Estimates, from a fitted model

# ML-estimated Debye θ [K]; ML-estimated thermal conductivity [W/(cm K)]; ML-estimated Knoop hardness [gigapascals]; ML-estimated enthalpy of formation ΔH_f [eV per atom]
NbTe5Pt | 180 0.177 2.07 -0.38
Re3Ge6.8Ga0.2 | 430 0.130 7.9 -0.04
Cr2Rb2AsF13 | 280 0.0114 2.64 -2.79
Gd0.92Y0.08 | 180 0.061 0.74 -0.09
CdRu2Zr9 | 260 0.063 4.50 -0.29
Ge5Ir3Pr2 | 280 0.055 5.7 -0.78
Cr2SiN | 660 0.142 8.4 -0.49
TbBr2Cu9 (P63/mmc) | 250 0.391 3.09 -0.33
Zn2Ba3P4 | 280 0.0138 3.57 -0.99
Fe6Ni6H20C9 | 490 0.070 4.33 0.02
NbBaSb2 | 190 0.0387 3.16 -0.71
CuBaSb | 250 0.0258 2.64 -0.75
Hf6Rh7Al16 | 360 0.055 9.4 -0.83
KLu0.99Tm0.01W2O8 (C2/c) | 300 0.0303 4.38 -2.69
Zr4Ni2O (Fd-3m) | 270 0.0300 8.0 -1.15
Mn2LiTe2 | 190 0.0214 1.47 -0.63
RuErSi3 | 380 0.169 6.6 -0.67
Ni4Sb6.8Sn5.2 | 250 0.259 4.24 -0.22
La3B10Fe29Ge4 | 450 0.078 11.2 -0.27
TaOsSi | 300 0.068 12.5 -0.58
Cu2YNd2Se2O4 | 310 0.0245 4.59 -2.59
W2CoLiO8 | 400 0.0262 7.0 -2.10
Ti3Al0.75Ga0.25 | 470 0.067 6.5 -0.28
Mn3Si2S6 | 290 0.0293 2.83 -0.94